orthorhombic Ba4Pt3O10 (Cmce) was studied in ML-r2SCAN shifted to the HSE06 gap, where its long-wavelength birefringence equals 0.12. monoclinic KCuZrTe3 (P2_1/m) was studied in ML-r2SCAN+rVV10 shifted to the HSE06 gap, where its long-wavelength birefringence equals 0.7. MgZr2Ge2O9 (C2) was studied in ML-r2SCAN shifted to the HSE06 gap, where its long-wavelength birefringence equals 0.06. triclinic CaB4O6F2 (P-1) was studied in ML-r2SCAN shifted to the HSE06 gap, where its long-wavelength birefringence equals 0.08. monoclinic SiSnN2O (P2_1/c) was studied in ML-r2SCAN shifted to the HSE06 gap, where its long-wavelength birefringence equals 0.10. monoclinic CsRbK2F4 (P2/m) was studied in ML-r2SCAN shifted to the HSE06 gap, where its long-wavelength birefringence equals 0.003. Within ML-r2SCAN+rVV10 shifted to the HSE06 gap, monoclinic NpH2Cl4O2 (C2) is found to have a long-wavelength birefringence of 0.11. MnLu2TiO6 (R3) was studied in ML-r2SCAN+U shifted to the HSE06 gap, where its long-wavelength birefringence equals 0.07. Within ML-r2SCAN+rVV10 shifted to the HSE06 gap, K2Na2SeTe (P4mm) is found to have a long-wavelength birefringence of 0.013. Within ML-r2SCAN+rVV10 shifted to the HSE06 gap, monoclinic Sn4Sb8H16SN8O3 (C2) is found to have a long-wavelength birefringence of 0.18. Within ML-r2SCAN shifted to the HSE06 gap with spin–orbit coupling, monoclinic C7H6ClN5Zn (Cc) is found to have a long-wavelength birefringence of 0.21. Within ML-r2SCAN shifted to the HSE06 gap, rhombohedral LiYS2 (R-3m) is found to have a long-wavelength birefringence of 0.09.